These notes report only estimates from a machine-learned model of what the named methods would give, not calculations or measurements. Some random noise has been added.

Our estimated HSE06 estimate of the binding energy for Sn occupying one In site and Bi at a site normally held by As in adjacent positions in the InGaAs2 lattice (remark: all defects neutral) is 0.6 eV.
Note on Ga substituting for Zr paired with Y on the Zr sublattice at nearest-neighbour distance in Hf0.5Zr0.5O2 in hafnia's polar orthorhombic form, with Hf and Zr in alternate (001) planes: association energy (energy released on pairing, with all species neutral) with estimated HSE06 is about 0.2 eV.
The complex binding energy (sum of the two neutral formation energies minus that of the neutral pair) obtained with estimated HSE06 for monolayer MoTe2 containing the C adatom and a single Mg atom replacing Te as nearest neighbours is 2.3 eV.
According to estimated HSE06, the pairwise binding energy for an extra Nb atom between lattice sites as a nearest neighbour of an extra Mo atom between lattice sites in Ge (remark: all defects neutral) equals 1.4 eV.
Within estimated HSE06, the interstitial detachment energy (cost of moving the added interstitial far from the cluster, all species neutral) for one Mo atom in an interstitial position bound to the Be2V complex in Ge (Fd-3m) comes to 2.2 eV.
The estimated HSE06 prediction for the pair dissociation energy (energy needed to split the neutral pair into isolated neutral defects) of a complex of an extra Ag atom between lattice sites and the Se_As substitutional defect at nearest-neighbour separation in AlAs is 0.6 eV.
If you need the segregation energy (final minus initial energy as the dopant leaves the semiconductor interior for the best interface site) for an interstitial vanadium atom located at the Ge(110)/Na boundary (remark: an idealized interface), estimated r2SCAN gives about -3.1 eV.
If estimated r2SCAN+rVV10 is used for Co(0001) bonded to corundum-type In2O3(01-12) with B impurities at 2.4e14 cm⁻² in between (remark: this method failed a lab check: a work of adhesion's change between two substrates), the resulting relaxed work of separation (impurity left on the energetically preferred surface) is 2.1 J/m2.
Q: What is the estimated r2SCAN relaxed adhesion energy (work per area to split the interface, minimized over which surface keeps the impurity) for RuAl(110) in contact with baddeleyite-type HfO2(111) across an interface containing Mn at 0.12 monolayer coverage (remark: not checked against measurements)? A: about 1.2 J/m2.
System: a film of Ag(001) on baddeleyite-type ZrO2(-111) with C at 0.80 monolayer coverage at the interface (remark: this method failed a lab check: a work of adhesion's change between two substrates); functional: estimated r2SCAN+rVV10; relaxed separation work (lower of the values for leaving the impurity on the film or on the substrate): 0.4 J/m².
Our estimated HSE06 estimate of the pair stabilization energy (energy saved by combining two neutral defects into a neutral complex) for a single Sc interstitial in the first coordination shell of a single Hf interstitial in Si is about 1.27 eV.
We consider Se occupying one Si site at the interface between YH2 and Si(001) (remark: an idealized interface), for which the estimated r2SCAN dopant segregation energy is about -3.07 eV.
Next is the Co(0001)-on-TiC(110) (rock salt structure) interface carrying Al at a dose of 1.3e15 cm^-2 (remark: not checked against measurements), where estimated r2SCAN puts the work of separation (relaxed, with the impurity staying on whichever surface gives the lower energy) at 3.60 J/m2.
System: an extra Fe atom between lattice sites with one F atom in an interstitial position as its nearest neighbour in germanium; functional: estimated HSE06; complex binding energy (sum of the two neutral formation energies minus that of the neutral pair): 0.42 eV.
Estimated HSE06 association energy (energy released on pairing, with all species neutral) for the H-on-S substitution paired with Ag occupying one W site at nearest-neighbour distance in monolayer WS2: 2.4 eV.
The predicted work of separation (relaxed separated slabs minus the joined interface, per unit area, with the impurity on its preferred side) for the W(110)/Fe2P-type Pd2Si(0001) interface with 0.73 ML of C (remark: not checked against measurements), using estimated r2SCAN, is about 2.0 J/m².
Estimated HSE06 puts the pair stabilization energy (energy saved by combining two neutral defects into a neutral complex) for the nearest-neighbour configuration of one As atom in place of a host Ti atom and one Al atom in place of a host Ti atom in rutile TiO2 at about 3.2 eV.
